{"formula": "Ra₂ZrF₈", "sg": "C2/m", "xc": "ML-r²SCAN shifted to the HSE06 gap", "α at 589 nm (direct transitions only) [per μm]": 0.0}